Machine-learning estimates, not calculations

At the ML-estimated HSE06 level, the Cl_C-N_C pair in 4H-SiC (remark: shallow levels aren't counted) shows a E(+3/+2) − E_VBM of 1.57 eV. According to surrogate HSE06, O substituting for Ge and a single Ti atom replacing Ge on neighbouring sites in α-quartz GeO2 (P3121) (remark: shallow levels aren't counted) has a transition level for 0/-2 relative to the VBM of 4.27 eV. At the ML-estimated HSE06 level, a complex of substitutional Au on the Ge site and one Cu atom in an interstitial position at nearest-neighbour separation in zinc-blende SiGe (an ordered alloy) (remark: shallow levels aren't counted) shows a transition level for +1/0 relative to the VBM of 0.1 eV. According to estimated HSE06, Na on the Hf sublattice and the Be_i defect on neighbouring sites in monoclinic HfO2 (remark: shallow levels aren't counted) has a transition level for -1/-3 relative to the VBM of 5.25 eV. According to ML-HSE06, the nearest-neighbour pair of one C atom in place of a host F atom and one O atom in place of a host F atom in fluorite CaF2 (remark: shallow levels aren't counted) has a transition level above valence band (+5/+4) of 0.8 eV. At the estimated HSE06 level, the nearest-neighbour pair of Sb on the Ge sublattice and I occupying one Ge site in germanium (remark: shallow levels aren't counted) shows a thermodynamic +1/0 level above the valence band of 0.57 eV. According to ML-predicted HSE06, Ag replacing a Cd atom paired with Te in place of one Cd atom in zinc-blende CdTe (remark: shallow levels aren't counted) has a 0/-1 level relative to the VBM of 0.21 eV. According to ML-HSE06, a complex of S substituting for As and a C interstitial in zinc-blende GaAs (remark: shallow levels aren't counted) has a transition level above valence band (+1/0) of 0.65 eV.